Properties predicted by machine learning for possibly hypothetical materials (not first-principles results):

Na$_{4}$GeS$_{4}$ (Cc, No. 9) / ML-r2SCAN+rVV10 / predicted least direct gap with spin-orbit coupling 3.03 eV